Within ML-r2SCAN+rVV10, a-Si0.9Al0.1O1.37N0.39 (remark: a learned potential made the glass) is found to have a formation energy of -2.48 eV/atom.

a-B48Ni39Mo13 was studied in ML-r2SCAN (remark: a learned potential made the glass), where its formation energy equals -0.11 eV/atom.

a-In54Se25As21 was studied in ML-r2SCAN+rVV10 (remark: a learned potential made the glass), where its formation energy equals -0.33 eV/atom.

a-Al2O3–TiO2–CaO–P2O5 (40.4 mol% Al2O3, 36.8 mol% TiO2, 16.2 mol% CaO, 6.6 mol% P2O5) was studied in ML-r2SCAN+rVV10 (remark: a learned potential made the glass), where its formation energy equals -3.20 eV/atom.